Machine-learning estimates, not calculations

We ran ML-r2SCAN+rVV10 on the interface between Sr(111) and VSi2(0001) (remark: this method has passed no lab check, and failed one on pairs that react) and found that its work of interfacial separation per unit area is 1.55 J/m².
We ran ML-r2SCAN+rVV10 on rutile-type RuO2(110) covered by body-centered cubic Mo(100) and found that its interface separation energy is 5.03 J/m².
When monoclinic MgV2O6(001) covered by cubic SiC2N4(110) is calculated with ML-r2SCAN+rVV10, the interface separation energy is 0.34 J/m².
When trigonal SnS2(0001) covered by trigonal Ag2F(01-11) is calculated with ML-r2SCAN+rVV10 (remark: this method failed a lab check: work of separation), the interface separation energy is 0.75 J/m².
We ran ML-r2SCAN+rVV10 on P-62m TaN(10-11) on I-42d AgAlSe2(110) (remark: this method failed a lab check: work of separation) and found that its interface separation energy is 1.65 J/m².
We ran ML-r2SCAN+rVV10 on orthorhombic Rb2PtS2(011) covered by hexagonal NdGa2(0001) (remark: this method failed a lab check: work of separation) and found that its interface separation energy is 1.01 J/m².
We ran ML-r2SCAN+rVV10 on orthorhombic perovskite BaTiO3(100) covered by hexagonal WN(0001) (remark: this method failed a lab check: work of separation) and found that its interface separation energy is 2.88 J/m².
When matlockite-type PbBrF(001) covered by cubic perovskite RbGeI3(100) is calculated with ML-r2SCAN+rVV10, the interface separation energy is 0.2 J/m².
When fluorite-type PtIn2(111) covered by orthorhombic AuSn4(001) is calculated with ML-r2SCAN+rVV10, the interface separation energy is 1.23 J/m².
When GdFeO3-type SrRuO3(010) covered by FeB-type ZrGe(110) is calculated with ML-r2SCAN+rVV10, the interface separation energy is 3.43 J/m².
We ran ML-r2SCAN+rVV10 on rhombohedral Sr2NI(0001) covered by rhombohedral Bi2Se3(0001) and found that its interface separation energy is 0.15 J/m².
We ran ML-r2SCAN+rVV10 on P-421c Pd4S(110) on Fm-3m Ir(100) and found that its interface separation energy is 4.58 J/m².